Machine-learning estimates, not calculations

At the ML-HSE06 level, Sr on Hf's site next to interstitial Na in HfZrO4 (Pc) (an ordered alloy) (remark: shallow levels aren't counted) shows a (-1/-3) level relative to the valence band maximum of 5.45 eV. At the surrogate HSE06 level, C on Al's site next to S on O's site in alpha-Al2O3 (R-3c) shows a binding energy of the complex (isolated defects minus complex) for C_Al⁻¹ + S_O⁰ ⇌ (C_Al–S_O)⁻¹ of 1.95 eV.